These calculated values have been blurred a little, so none is exact

Calculations on the In_Ir-V_Ir pair in fcc Ir with approximate r2SCAN yield a migration energy (in all three dimensions) of 2.74 eV.
With approximate HSE06, we obtain for interstitial Fe atoms in charge state +2 in α-quartz SiO2 (unpaired electrons: 4) a migration barrier (along [0 0 1]) of 0.56 eV.
With approximate HSE06, we obtain for Si in place of one Sc atom paired with a missing O atom in bixbyite Sc2O3 a fixed-charge binding energy (q = +1) of 0.3 eV.
Calculations on the Be_Si-P_C complex in 4H-SiC [P63mc] with approximate HSE06 yield a binding energy for Be_Si(0) + P_C(+1) → Be_Si–P_C(+1) of 1.17 eV.
Calculations on a complex of a magnesium atom occupying an indium site and substitutional magnesium on the indium sublattice in cubic InP [F-43m] with approximate HSE06 (remark: the host may rearrange around Mg_In–Mg_In(0)) yield a pair binding energy at total charge 0 of -0.59 eV.
With approximate HSE06, we obtain for a Ca atom occupying a Ga site next to a Sc atom occupying a Ga site in wurtzite GaN [P63mc] a binding energy with the Fermi level at the conduction band's bottom of 0.05 eV.
Calculations on Sn on In's site next to interstitial O in crystalline InGaZnO4, with Ga and Zn ordered in rows with approximate HSE06 (remark: Sn_In–O_i(-1) is lower with its parts further apart) yield a stabilization energy of the pair in Sn_In(+1) + O_i(-2) → Sn_In–O_i(-1) of 0.37 eV.
With approximate HSE06, we obtain for a La atom occupying an Al site beside Ga at an Al site in sapphire (Al2O3) a transition level above valence band (+1/0) of 0.97 eV.
Calculations on a nearest-neighbor pair of a gallium atom at an interstitial site and magnesium on the gallium site in monoclinic Ga2O3 with approximate HSE06 yield a binding energy of the pair in charge state +2 of 1.87 eV.
With approximate HSE06, we obtain for the +2 state of mobile interstitial Ti in Si2N2O [Cmc21] (orthorhombic, unpaired electrons: 2) a migration enthalpy (along [0 0 1]) of 0.96 eV.
Calculations on Sn on Si's site in β-Si3N4 with approximate HSE06 yield a ε(0/-2) − E_V of 3.96 eV.
With approximate HSE06, we obtain for Sb on Ge's site next to a vacancy of Ge in tetragonal GeO2 (remark: v_Ge can rearrange into a lower defect) a stabilization energy of the pair in Sb_Ge(+1) + v_Ge(-3) → Sb_Ge–v_Ge(-2) of 1.39 eV.